A fitted model's guesses for possibly hypothetical materials (not calculations).

compound	space group	theory	C12 [GPa]
MnTi2TeO6	R3	ML-r2SCAN+U and HSE06	119